- NH$_{4}$Zn$_{4}$(NH$_{3}$)(PO$_{4}$)$_{3}$ [P$\bar{1}$]: ML-DFT (r2SCAN) sound velocity v$_{T}$ (shear mode) 2.49 km s⁻¹
- CaYF$_{5}$ [C2/c]: ML-DFT (r2SCAN) hole DOS mass m$_{dh}$ 7.5 m_0
- Al35As21PIrSe22 [Pmm2]: ML-DFT (r2SCAN) highest e$_{31}$,f under substrate clamping 0.146 C m⁻²
- LaTaO$_{4}$ (lanthanum orthotantalate) [C2/c], native lanthanum interstitial, in the growth that favours it most: ML-r2SCAN with HSE06 band edges (remark: further charges may be stable) E$_{f}$(q = 0, E$_{F}$ = E$_{VBM}$) 6.28 eV
- Ta$_{8}$Nb [I4/mmm]: ML-DFT (r2SCAN) smallest intraband plasma frequency 7.32 eV
- NaTiS$_{2}$ (sodium titanium disulfide) [R$\bar{3}$m]: ML-DFT (r2SCAN) imaginary part of the dielectric constant due to interband transitions at 1.25 eV 1.15
- NbC$_{2}$Pt [Immm]: ML-DFT (r2SCAN) imaginary part of the dielectric constant due to interband transitions at 0.75 eV 28.7
- BaF$_{2}$(111)/BiO$_{2}$(11$\bar{1}$) interface: ML-r2SCAN+rVV10 shortest interfacial contact distance 2.36 Å
- Pt$_{3}$AlB [R$\bar{3}$c]: ML-DFT (r2SCAN) DFT+SOC formation energy -0.56 eV per atom
- rutile-type vanadium difluoride: ML-DFT (r2SCAN) magnetization 0.000 T
- Ag$_{2}$CdSiTe$_{4}$ [I$\bar{4}$]: ML-hybrid DFT (HSE06) estimated E$_{g}$^SOC 1.26 eV
- RuAl(110) on BaF2(110) (fluorite structure): ML-r2SCAN+rVV10 interfacial spacing d 2.28 Å